Neural-network predictions for materials that may not exist

1. As5In5Sr2 [Pnma]: ML-r2SCAN+rVV10 (remark: without LO-TO splitting) highest optical phonon frequency at Γ 227 cm-1
2. Pd3Zn [P422]: ML-r²SCAN (remark: without LO-TO splitting) highest optical phonon frequency at Γ 223 cm-1
3. Ba9LiO27Ta [I41/amd]: ML-HSE06 (remark: without LO-TO splitting) highest optical phonon frequency at Γ 1083 cm-1
4. Hg3O14Ta3TiTl [R-3m]: ML-r2SCAN+rVV10 (remark: without LO-TO splitting) highest optical phonon frequency at Γ 854 cm-1
5. tarapacaite (CrK2O4): ML-r²SCAN (remark: without LO-TO splitting) highest optical phonon frequency at Γ 965 cm-1
6. NaTaO3 [R-3c]: ML-r2SCANh (remark: without LO-TO splitting) highest optical phonon frequency at Γ 952 cm-1
7. Cu4O9Ta2 [P-3c1]: ML-r2SCANh (remark: without LO-TO splitting) highest optical phonon frequency at Γ 810 cm-1
8. HgO7S2 [P-1]: ML-r²SCAN (remark: without LO-TO splitting) highest optical phonon frequency at Γ 1331 cm-1
9. As2GeTi [R3m]: ML-r2SCAN+rVV10 (remark: without LO-TO splitting) highest optical phonon frequency at Γ 312 cm-1
10. C12H8N6 [I222]: ML-r²SCAN (remark: without LO-TO splitting) highest optical phonon frequency at Γ 3323 cm-1
11. As2GaY [Cmc21]: ML-r²SCAN (remark: without LO-TO splitting) highest optical phonon frequency at Γ 259 cm-1
12. HfB [Pnma]: ML-r²SCAN (remark: without LO-TO splitting) highest optical phonon frequency at Γ 650 cm-1